Crystal & Symmetry & Case & Functional & Median free path of the heat carriers [nm] \\
\hline
ZnMgAgF$_{6}$ & C2/c & at 300 K & ML-r²SCAN & 18 \\
MgB$_{12}$C$_{2}$ & Imma & at 300 K & ML-r²SCAN & 108 \\
Au$_{2}$Sr$_{4}$CdO$_{8}$ & I4/mmm & at 300 K & ML-r²SCAN & 16 \\
magnesium orthostannate & Imma & at 300 K & ML-r²SCAN & 151 \\
TlAl3As4 & P-43m & at 300 K & ML-r2SCAN+rVV10 & 112 \\
BeBa$_{3}$Te$_{4}$ & P$\bar{4}$3m & at 300 K & ML-r2SCAN+rVV10 & 14 \\
W$_{2}$MoO$_{9}$ & P2/m & at 300 K & ML-r²SCAN & 13 \\
RuY$_{2}$CaO$_{8}$ & P2/m & at 300 K & ML-r²SCAN & 15 \\